compound & functional & remark & electron barrier [eV] \\
\hline
InTe(100) [Fm$\bar{3}$m] deposited on ZnAl$_2$Se$_4$(100) [I$\bar{4}$] & ML-r²SCAN+rVV10 with HSE06 band edges & this method failed a lab check & 0.99 \\